Estimates for ideal, clean interfaces

{"formula": "orthorhombic HfSi2(010)/tetragonal AgInSe2(101)", "xc": "ML-r2SCAN+rVV10", "remark": "this method failed a lab check: work of separation", "work of separation per unit area [J/m^2]": 1.83}
{"formula": "WC-type ZrTe(10-10)/cubic ZrN(100)", "xc": "ML-r2SCAN+rVV10", "work of separation per unit area [J/m^2]": 1.09}
{"formula": "V(110)/CaWO4(112) (scheelite structure) stack", "xc": "ML-r2SCAN+rVV10", "remark": "this method failed a lab check: a work of adhesion's change between two substrates", "interface separation energy [J/m^2]": 1.75}
{"formula": "tetragonal BaTe2(101)/rhombohedral RbTmS2(0001)", "xc": "ML-r2SCAN+rVV10", "work of separation per unit area [J/m^2]": 0.41}